zinc fluoride (ZnF₂) (No. 136); ML-r²SCAN+U and HSE06; high-frequency dielectric constant ε_∞: 2.27
cubic CdSe(110) contacted by hexagonal MoP(101̄0); ML-r²SCAN+rVV10 with HSE06 band edges (remark: this method failed a lab check); n-type SBH: -0.08 eV
CaPt₃Ga₂(001) slab (No. 12); ML-DFT (r2SCAN); work function: 3.33 eV
Ca₃MgAg(011) slab (No. 11); ML-RPBE; DFT-RPBE adsorption energy E_ads of C: 2.71 eV
AlSb/In₀.₆₈₇₅Al₀.₀₆₂₅Ga₀.₂₅As heterojunction grown on InAs(110); ML-HSE06+SOC (remark: this method failed a lab check); band offset CBM(second layer) − CBM(first layer): -1.32 eV
Ca₂Cd(BO₃)₂ (No. 12); ML-DFT (r2SCAN); effective mass of a hole (m*_h): 1.59 mₑ
Ca₃AgIn₂ (No. 65), V_Ag[0] defect, Ag-rich conditions; ML-DFT (r2SCAN); ΔE_f: 0.64 eV
InGa₂CrS₆(112̄) slab (No. 15); ML-r²SCAN+rVV10; surface energy σ: 0.66 J/m^2
Ca₂Ta₃Zn₃Co₃Sn₄(101) slab (No. 123); ML-DFT (r2SCAN); surface energy σ: 1.29 J/m^2
orthorhombic perovskite NdScO₃(100)/cubic Ge(111); ML-r²SCAN+rVV10 with HSE06 band edges (remark: 4f levels left out); band offset VBM(film) − VBM(substrate): -3.76 eV
P63/mmc Nd(0001) on Fm-3m LiCl(100); ML-r²SCAN+rVV10 with HSE06 band edges (remark: this method failed a lab check; 4f levels left out); n-type SBH: 2.49 eV
Ba₂Ca₃W₂N₆(201) slab (No. 12); ML-DFT (r2SCAN); valence band maximum below the vacuum level: 2.10 eV
1L-MoSSe (Se side down) supported on VSe₂; ML-r²SCAN+rVV10; unrelaxed work of separation W_sep: 0.32 J/m^2
K0.5Na0.5TaO3/LaAl0.25Lu0.75O3 on LaScO3(001); an ML model of a dielectric-dependent hybrid+SOC (remark: this method failed a lab check); band offset CBM(second layer) − CBM(first layer): 3.06 eV
amorphous As₂₂Ge₁₂S₅₄Te₁₂; ML-r²SCAN+D3 (remark: a learned potential made the glass); predicted bandgap without tail states: 1.87 eV
GeC6P2H18Br4 (P21/c), (111) surface; ML-r²SCAN+rVV10; surface energy σ: 0.14 J/m^2